{"compound": "Ba2IrSi", "space_group": "R3m", "system": "(01-15) surface", "method": "ML-r2SCAN+rVV10", "specific surface energy [J/m^2]": 0.51}